A fitted model's guesses for real and hypothetical materials (not first-principles results):

crystal & theory & remark & hole barrier from the first layer into the second [eV] \\
\hline
β-Al$_{0.75}$In$_{0.5}$Ga$_{0.75}$O$_{3}$/β-(Al$_{0.375}$Ga$_{0.625}$)$_{2}$O$_{3}$ heterojunction grown on β-AlGaO$_{3}$(010) & an ML model of a dielectric-dependent hybrid + spin-orbit coupling & this method failed a lab check & 0.1 \\